Within ML-DFT-r2SCAN, TiRhPdCu (F-43m) is found to have an ε′(633 nm) of 6.7.